Machine-learning estimates (not calculations)

With ML-DD-r²SCANH with spin-orbit coupling, we obtain for Y2(AsO4)(PO4) (I-4m2) a smallest vertical gap relative to the band gap E$_g$, both from DD-r2SCANH of 0.007 eV.

Calculations on Y2Pd6SiB (R-3m) with ML-r²SCAN (remark: probably metallic, and in good metals electrons carry most of the heat) yield an amorphous limit of the lattice thermal conductivity of 0.759 W/m-K.

Calculations on GeCaRu$_4$ (P$\bar{3}$m1) with ML-r²SCAN yield a single-crystal elastic constant C44 of 41.4 GPa.

Calculations on Mg2Sn6Pd9Pt6 (P63/mmc) with ML-r²SCAN yield a VLT (10 nm film) of 25.8 %.

Calculations on double perovskite OsPr$_2$LiO$_6$ with ML-r²SCAN and HSE06 yield a n of 2.17.

With ML-HSE06 + spin-orbit coupling, we obtain for the junction between Al$_{0.5625}$Ga$_{0.4375}$As$_{0.875}$Sb$_{0.125}$ and In$_{0.8125}$Al$_{0.0625}$Ga$_{0.125}$As$_{0.5}$P$_{0.5}$, pseudomorphic on GaAs(001) a predicted band gap E$_g$ of In$_{0.8125}$Al$_{0.0625}$Ga$_{0.125}$As$_{0.5}$P$_{0.5}$ of 1.08 eV.

With ML-r²SCAN+rVV10, we obtain for SrCuO$_2$ (Cmme) an energy of the lowest non-ferromagnetic order relative to the ferromagnetic state of -128 meV per magnetic atom.

With ML-r²SCAN, we obtain for Mg$_9$In$_2$Ni$_6$P$_3$Au$_{24}$ (Pmma) a lowest unscreened intraband plasma energy over electric-field directions of 3.33 eV.